Properties predicted by machine learning for possibly hypothetical materials (not first-principles results).

Task: estimate the ML-DFT-r2SCAN result for ZrNb6In in R-3m.
Answer: interband ε2 (1 eV) 57